Calculated results with some random noise added

{"formula": "BN", "sg": "F-43m", "case": "interstitial Ar atoms in charge state 0, zinc-blende", "xc": "approximate r2SCAN", "long-range migration barrier (in all three dimensions) [eV]": 0.75}
{"formula": "SiC", "sg": "P63mc", "case": "migration of interstitial W, 4H, charge 0", "xc": "approximate r2SCAN", "kinetic barrier to long-range diffusion (within the (0 0 1) plane) [eV]": 3.41}
{"formula": "Ge", "sg": "Fd-3m", "case": "-2 state of B_Ge bound to a nearest-neighbour Ge vacancy, diamond-cubic, unpaired electrons: 1", "xc": "approximate r2SCAN", "remark": "The search reached its limit of time before it had tried every likely hop, so a lower path is likelier than usual; At the lowest form or the saddle a carrier is only weakly bound, and spreads over much of the supercell", "activation energy for migration (in all three dimensions) [eV]": 2.64}
{"formula": "SrTiO3", "case": "interstitial Br atoms carrying total charge -1, tetragonal", "xc": "approximate HSE06", "remark": "r2SCAN's barrier changed by +0.34 eV from the smaller supercell to the larger, so it may not be converged in the cell's size", "energy barrier for diffusion (excluding formation) (in all three dimensions) [eV]": 1.63}